Rough figures, taken from calculations and perturbed at random

1. CdTe [F-43m], vacancy-mediated magnesium diffusion, zinc-blende, on Cd's site, paired with a vacancy of Cd, charge -2: approximate r2SCAN activation energy for migration (in all three dimensions) 0.65 eV
2. BeO [P63mc], Na migration by the vacancy mechanism, wurtzite, on Be's site, paired with a vacancy of Be, charge -3: approximate HSE06 (remark: The guest and the vacancy have formal charges of one sign, so they may repel, and be kept together only by the definition) migration energy (within the (0 0 1) plane) 2.09 eV
3. zinc-blende ZnS, +1 state of mobile interstitial In: approximate r2SCAN migration energy (in all three dimensions) 0.62 eV
4. SiC [F-43m], In atom at an interstitial site, q = +3, 3C: approximate HSE06 long-range migration barrier (in all three dimensions) 4.05 eV
5. YOF [R-3m], +3 state of B interstitial, rhombohedral: approximate r2SCAN (remark: In r2SCAN a form with the displaced host atom further from the guest, or the host further rearranged, lies up to 0.2 eV below the lowest compact form; In r2SCAN the search met a form with two or more host atoms on other elements' sites, 1.2 eV under the path's top) kinetic barrier to long-range diffusion (within the (0 0 1) plane) 0.85 eV
6. AlAs, interstitial O atoms, q = -2, zinc-blende: approximate r2SCAN migration energy (in all three dimensions) 2.4 eV
7. TiO2 [I41/amd], Hf migration by the vacancy mechanism, anatase, on Ti's site, paired with a vacancy of Ti, charge -4: approximate r2SCAN (remark: The r2SCAN search in 216 sites also met a path whose top is at only about 2.3 eV) activation energy for migration (within the (1 0 -1) plane) 2.98 eV
8. BN, mobile interstitial Ca in the +2 charge state, zinc-blende: approximate r2SCAN (remark: In r2SCAN a form with the displaced host atom further from the guest, or the host further rearranged, lies up to 0.3 eV below the lowest compact form) hopping barrier for long-range diffusion (in all three dimensions) 2.38 eV
9. Y2O3, 0 state of O-site C with an adjacent O vacancy, bixbyite: approximate r2SCAN migration barrier (in all three dimensions) 2.46 eV
10. LaAlO3, 0 state of Si on interstitial sites, rhombohedral: approximate r2SCAN (remark: r2SCAN's barrier changed by -0.34 eV from the smaller supercell to the larger, so it may not be converged in the cell's size) hopping barrier for long-range diffusion (in all three dimensions) 1.16 eV
11. litharge-type SnO, diffusing H interstitials in the +1 charge state: approximate r2SCAN diffusion barrier (within the (0 0 1) plane) 0.38 eV
12. hcp Co, Ti_Co + V_Co complex: approximate r2SCAN migration energy (in all three dimensions) 0.8 eV
13. HfO2 [P21/c], diffusing Zr interstitials with charge +2, monoclinic: approximate r2SCAN diffusion barrier (along [1 0 1]) 2.64 eV
14. GeO2, Pd(i) carrying total charge 0, rutile: approximate r2SCAN kinetic barrier to long-range diffusion (along [0 0 1]) 0.44 eV
15. Ga2O3 [C2/m], Pt atom at an interstitial site, q = 0, β-phase: approximate r2SCAN migration barrier (along [0 1 0]) 0.79 eV
16. SiO2 [P3221], interstitial P diffusion, α-quartz, charge +1: approximate HSE06 (remark: The lowest form's or the saddle's largest moves, in the smaller cell and then in HSE06, add up to over 0.8 Å, so HSE06's value is less sure) migration barrier (along [0 0 1]) 0.62 eV